| formula | method | remark | static dielectric constant |
|---|---|---|---|
| Al27.5Si7.7Sc2.3Sr1.2O61.3 glass | ML-DFT-r2SCAN | a learned potential made the glass | 8.1 |
| Ge29.7Hf3.7O66.7 glass | ML-DFT-r2SCAN | a learned potential made the glass | 6.72 |